To the reader: each result here is what a machine-learned model estimates the named functional would give, not a calculation or measurement. Some random noise has been added.

Our estimated HSE estimate of the binding energy (drop in energy from two distant neutral defects to one neutral pair) for the nearest-neighbour configuration of substitutional rhenium on the Mo site and the Sc_Mo substitutional defect in single-layer MoS2 is 1.20 eV.
As for a complex of a Ru dopant on an Al site and a Cu dopant on an Al site in theta-Al2O3, the binding energy (positive if they attract) (between neutral defects) with estimated HSE comes out at 1.0 eV.
When an adsorbed platinum atom paired with the niobium adatom at nearest-neighbour distance in single-layer MoSe2 is treated with estimated HSE, the association energy (energy released on pairing, with all species neutral) is about 3.3 eV.
For a system consisting of the S_i-Mn_In complex in monoclinic IGZO (#10, chemically ordered alloy), the estimated HSE binding energy of the complex (energy released on pairing) for neutral pair from neutral constituents is 1.46 eV.
Density functional theory with estimated HSE puts the E_b for neutral defects (> 0 is attractive) for a H substitutional on O adjacent to a Zn substitutional on Zr in ZrSiO4 (I41/amd) at about 2.47 eV.
The predicted binding energy (positive if they attract) (between neutral defects) for Te on C's site next to interstitial Ti in 3C-SiC (F-43m), using estimated HSE, is about -1.0 eV.
Estimated pairing energy (neutral pair from neutral constituents, energy released on pairing) for Cr on Sc's site next to Cu on Sc's site in cubic Sc2O3 (Ia-3) (estimated HSE): 1.6 eV.
